Estimated by a model fitted to DFT

Crystal  Method  Remark  Work of separation [J/m2]
CoSn(10-10)/Ru(10-10) interface  ML-r²SCAN+rVV10  -  4.64
LaCd(110)/Rb<sub>2</sub>Se(110) interface  ML-r²SCAN+rVV10  this method failed a lab check: work of separation  0.87
Zr<sub>3</sub>O(10-11)/Ti<sub>2</sub>O(01-11) interface  ML-r²SCAN+rVV10  -  2.76
WSi<sub>2</sub>(101)/TbPO<sub>4</sub>(100) interface  ML-r²SCAN+rVV10  this method failed a lab check: work of separation  0.88
I4/mcm Mo5Si3(100) on Pm-3m RbCaF3(100)  ML-r²SCAN+rVV10  this method failed a lab check: work of separation  0.83
W<sub>2</sub>C(101)/OsAl<sub>2</sub>(101) interface  ML-r²SCAN+rVV10  this method failed a lab check: work of separation  4.17
TiSi<sub>2</sub>(001) [Cmcm]/Na(100) interface  ML-r²SCAN+rVV10  -  0.85
Cu(001)/WSi<sub>2</sub>(001) (molybdenum disilicide type)  ML-r²SCAN+rVV10  this method has passed no lab check, and failed one on pairs that react  3.38
ScPt<sub>3</sub>(110)/rhombohedral CuAlO<sub>2</sub>(01-12) interface  ML-r²SCAN+rVV10  this method failed a lab check: work of separation  1.58
CrCl<sub>3</sub>(0001)/Ba<sub>5</sub>Nb<sub>4</sub>O<sub>15</sub>(0001) interface  ML-r²SCAN+rVV10  -  0.36
Ba(110)/LiTaO<sub>3</sub>(10−10) (lithium niobate type)  ML-r²SCAN+rVV10  this method failed a lab check: a work of adhesion's change between two substrates  1.23
Pd<sub>3</sub>B(001)/K<sub>2</sub>Pt(110) interface  ML-r²SCAN+rVV10  this method failed a lab check: work of separation  1.65